Machine-learning estimates, not calculations

P63/mmc Hf2S(10-12) on Fm-3m HoN(100)
functional: surrogate r2SCAN+rVV10
remark: this method failed a lab check: work of separation
work of separation: 2.74 J/m²

Pt2Ge3(001) on top of hexagonal cobalt(0001)
functional: surrogate r2SCAN+rVV10
work of separation: 2.98 J/m²

pentatitanium trisilicide (0001) on top of TiRu(111)
functional: surrogate r2SCAN+rVV10
work of separation: 5.37 J/m²

niobium diboride (10-11) on top of thorium(110)
functional: surrogate r2SCAN+rVV10
work of separation: 3 J/m²

Cmcm Zr3AlN(001) on Fm-3m CaF2(111)
functional: surrogate r2SCAN+rVV10
remark: this method failed a lab check: work of separation
work of separation: 0.72 J/m²

C2/m NbAs2(001) on I4/mmm ZrH2(101)
functional: surrogate r2SCAN+rVV10
work of separation: 2.32 J/m²

I4/mmm In(110) on Fm-3m Na2S(111)
functional: surrogate r2SCAN+rVV10
remark: this method failed a lab check: work of separation
work of separation: 0.37 J/m²

F-43m SiC(110) on Pm-3m CsAu(110)
functional: surrogate r2SCAN+rVV10
work of separation: 1.2 J/m²

trimolybdenum silicide (110) on top of trigonal germanium dioxide (10-11)
functional: surrogate r2SCAN+rVV10
remark: this method failed a lab check: work of separation
work of separation: 3.13 J/m²

platinum ditelluride (0001) on top of NdMg2(111)
functional: surrogate r2SCAN+rVV10
work of separation: 1.85 J/m²

Mn3Ga(001) on top of SRO(010)
functional: surrogate r2SCAN+rVV10
work of separation: 4.87 J/m²

P6/mmm YCu5(10-10) on Pm-3m MgPd(100)
functional: surrogate r2SCAN+rVV10
work of separation: 3.5 J/m²

gold(001) in contact with yttrium orthovanadate (110)
functional: surrogate r2SCAN+rVV10
remark: this method failed a lab check: a work of adhesion's change between two substrates
work of separation: 0.57 J/m²

scandium diboride (11-20) on top of titanium disilicide (010) (Cmcm)
functional: surrogate r2SCAN+rVV10
work of separation: 3.46 J/m²

zirconium silicon selenide (001) on top of titanium monosilicide (210)
functional: surrogate r2SCAN+rVV10
work of separation: 0.9 J/m²

P-4m2 HgCdTe2(100) [zincblende (110)] on F-43m YNiSb(100)
functional: surrogate r2SCAN+rVV10
work of separation: 1.2 J/m²